Rough figures, taken from calculations and perturbed at random.

The predicted segregation energy (from the interior of Al0.25Ga0.75As) for Te in place of As at the interface of Al0.25Ga0.75As on GaAs(001) (0.78×10¹⁴ per cm²), using approximate r²SCAN, is about 0.0 eV.
For interstitial Li at the Si0.75Ge0.25/Si(110) interface (2D concentration of 1.19×10¹⁴ atoms per cm²) (remark: the alloy is an ordered stand-in), approximate r²SCAN gives the segregation energy (from the interior of Si) as 0.03 eV.
In approximate HSE06, the segregation energy (from the interior of GaN) associated with a substitutional Fe impurity (Al or Ga site) at the Al0.25Ga0.75N/GaN(0001) interface (2D concentration of 2.85×10¹⁴ atoms per cm²) is about -0.10 eV.
Approximate r²SCAN predicts the segregation energy (from the interior of Ge) for P in place of Ge or Si at the interface of Si0.5Ge0.5 on Ge(001) (0.78×10¹⁴ per cm²) (remark: the alloy is an ordered stand-in) to be -0.19 eV.
The predicted segregation energy (from the interior of Si) for Bi in place of Si at the interface of GaP on Si(001) (1.69×10¹⁴ per cm²), using approximate HSE06, is 0.03 eV.
The table lists the approximate r²SCAN segregation energy (from the interior of Ge) for Be incorporated on Ge or Si sites at the boundary between the Ge layer and the underlying Si(001) (2D concentration of 1.69×10¹⁴ atoms per cm²) as 0.2 eV.
